Estimated by a model fitted to DFT

When Ru(0001) on top of W2C(111) is calculated with ML-predicted r2SCAN+rVV10 (remark: this method has passed no lab check, and failed one on pairs that react), the separation work is 4.53 J/m².
When tetragonal FePt(001) deposited on SnSe(100) [Pnma] is calculated with ML-predicted r2SCAN+rVV10 (remark: this method failed a lab check: work of separation), the ideal work of separation (W_sep) is 2 J/m².